Estimates, from a fitted model

Columns: ML-estimated volume per atom [Å³]; ML-estimated modulus of compression [GPa]; ML-estimated highest phonon frequency [cm⁻¹]; ML-estimated formation enthalpy [eV atom⁻¹]; ML-estimated melting point [kelvin]
As9Ga5InLi9 = 19.27, 47, 384, -0.59, 1207
Cl2H7MnNO2Se2 = 13.35, 22, 2683, -0.78, 529
Ni2O17Pr4Si2Ta2 = 12.51, 150, 965, -3.14, 2020
BrLuSe = 29.3, 27, 210, -2.06, 1574
DySe = 23.2, 80, 180, -2.08, 2468
Se3W = 23.1, 32, 318, -0.35, 1077
Ca3Mg3Ag3As5 = 21.8, 55, 268, -0.81, 1419
LiEu2N2Cl = 16.94, 72, 592, -1.60, 1481
N3Si2Tb2 = 14.05, 140, 826, -1.38, 2005
Cl4H15Ho3O3Zr3 = 12.21, 49, 1942, -1.40, 1068
ClH5LiNdO8S2 (P-1) = 11.80, 34, 2629, -1.69, 673
DyAlSF4 = 14.32, 80, 662, -3.64, 1374
Hf3OV3 = 15.79, 170, 490, -0.87, 1927
GeNO2Y = 13.84, 130, 894, -2.30, 1872
Ba2NiCaSb2O = 27.4, 48, 404, -1.48, 1390
Cl6CuNb3 = 21.6, 39, 382, -1.30, 956
LiFe2HO3 = 9.39, 90, 1597, -1.58, 1166
BiTe2CdI = 33.6, 27, 156, -0.37, 886
BaGeSe3 = 29.6, 28, 308, -1.22, 1164
TiMnH16C4Se3N4 = 11.17, 17, 2855, -0.32, 521
Rb8MgCuCl4O4 = 26.3, 26, 498, -1.88, 894
Er5Si3 (P63/mcm) = 23.3, 79, 294, -0.84, 2157
Dy2Fe3Si5 = 14.93, 140, 439, -0.63, 1732
B6EuH6N4 = 10.31, 39, 2886, -0.77, 910